film of Sm2O3 on SiGe | ML-r2SCAN with hybrid band edges (remark: a learned potential made the glass; this method failed a lab check; 4f levels left out) | CBO (barrier for electrons): 1.77 eV